Values estimated by a neural network for real and hypothetical materials.

formula, symmetry, functional, remark, estimated energy band gap [eV]
ScCsO₂, #15, ML-HSE06, -, 5.1
IrI2Br, C2/m, ML-HSE06, -, 2.3
Sr2In10Cu3Ag3S20, P-1, ML-HSE06, -, 1.4
strontium copper tellurate, #12, ML-HSE06, -, 3.5
AgLi₂F₃, #71, ML-HSE06, -, 3.8
Ni₄CrMn₃Sr₄As₈, #5, ML-HSE06, -, 0.0
ErCsP₄O₁₂, #14, ML-HSE06, 4f levels left out, 7.6
Tm6TaO12, R-3, ML-HSE06, 4f levels left out, 0.0
La₄SN₂O₂, #52, ML-HSE06, -, 2.2
ZnHgSe2, Pmn21, ML-HSE06, -, 0.8
Rb4Ga2Te5, P-1, ML-HSE06, -, 2.3
NiY₅Te₅, #12, ML-HSE06, -, 0.0
AgBOI₂, #14, ML-HSE06, -, 3.5
Zr₃Mg₄Hf₃Sr₂N₁₂, #157, ML-GW (G₀W₀@r2SCAN), -, 2.0
ReTa₇La₄Rb₄O₂₈, #1, ML-HSE06, -, 1.7
MgBa₂GeO, #123, ML-HSE06, -, 0.0
Sr₂Si₅N₈, #31, ML-HSE06, -, 4.4
PaLi₆O₆, #166, ML-HSE06, -, 0.0
TaLaBa₂P₈SO₂₉, #9, ML-HSE06, -, 4.8
Ti₃NbTeAt₆Rh, #14, ML-GW (G₀W₀@r2SCAN), -, 1.0
NaFeZn4Al2O8, Pm, ML-HSE06, -, 1.2
Ta₅Zr₂MgCe₆Te₄, #1, ML-HSE06, -, 0.0
Ni₆Ca₆Cs₆As₅P₄, #2, ML-HSE06, -, 0.1
Sr₄Na₈SiGeP₈, #9, ML-HSE06, -, 1.5